Estimated by a model fitted to DFT

Task: estimate the ML-DFT-HSE06 result for the Al-Cu pair (Al_{Hf}–Cuᵢ) in m-HfO₂.
Answer: association energy ((Al_{Hf}-Cuᵢ)[1+] from Al_{Hf}[1-] + Cuᵢ[2+], positive means attraction) 1.53 eV

Q: What does ML-DFT-HSE06 give for Be on Al's site next to Ca on Al's site in alpha-Al2O3 (R-3c)?
A: The association energy ((Be_{Al}-Ca_{Al})[1-] from Be_{Al}[0] + Ca_{Al}[1-], positive means attraction) is 0.65 eV.